Estimates from a network trained on simulations (not calculations):

## orthorhombic Ca8RhPd3 in C222
ML-r²SCAN results
density: 3.6 g/cm^3